These notes report only estimates from a machine-learned model of what the named methods would give, not calculations or measurements. Some random noise has been added.

Applied to a substitutional Te atom at the buried interface of amorphous Tm0.9Zn0.1O1.45-covered Ge(001) (remark: an idealized interface; a learned potential made the glass), ML-estimated r2SCAN gives the interface segregation energy (lowest-energy interface site minus semiconductor bulk site) as -1.9 eV.
Based on ML-estimated HSE06, the binding energy (energy released when two neutral defects form a neutral pair) for the F-on-As substitution and an interstitial N atom on neighbouring sites in zinc-blende GaAs is estimated at about 3.58 eV.
The neutral-pair binding energy (positive when the pair is more stable than its separate neutral parts) obtained with ML-estimated HSE06 for the nearest-neighbour pair of H at a site normally held by O and substitutional Ga on the Al site in α-Al2O3 is 0.4 eV.
The ML-estimated r2SCAN+rVV10 value of the relaxed adhesion energy (work per area to split the interface, minimized over which surface keeps the impurity) for In(101) deposited over C impurities at 8.8e14 cm⁻² on LaGaO3(120) (orthorhombic perovskite structure) (remark: this method failed a lab check: a work of adhesion's change between two substrates) is 0.8 J/m2.
